RbC2N3 (P21/c); ML-DFT-r2SCAN; Debye temperature: 221 K
GaAl(InO3)2 (R-3); ML-DFT-r2SCAN; Debye temperature: 576 K
Y5ZnSe5 (C2/m); ML-r2SCAN+rVV10; Debye temperature: 305 K
Ni2PdIn3 (P4/mbm); ML-DFT-r2SCAN; Debye temperature: 279 K
Ni2ScC (P4/mmm); ML-DFT-r2SCAN; Debye temperature: 484 K
Ag7V (Fm-3m); ML-DFT-r2SCAN; Debye temperature: 243 K
Pt2MgY2 (P4/mbm); ML-DFT-r2SCAN; Debye temperature: 219 K
Sr5Ni2Zr4 (P2/m); ML-DFT-r2SCAN; Debye temperature: 204 K
TlHTi3Cl9 (P-1); ML-DFT-r2SCAN; Debye temperature: 192 K
NbNaI6 (P21/c); ML-r2SCAN+rVV10; Debye temperature: 120 K
Pt5CaSb (P4/mmm); ML-DFT-r2SCAN; Debye temperature: 255 K
AgCo2Sc5 (I4/mcm); ML-DFT-r2SCAN; Debye temperature: 227 K